Estimates for ideal, clean interfaces

Zn(0001) with a MoSi2(101) overlayer | ML-r2SCAN+rVV10 | ideal work of separation (W_sep) 1.93 J/m2
K(110) with a Rh2P(111) overlayer | ML-r2SCAN+rVV10 | ideal work of separation (W_sep) 1.12 J/m2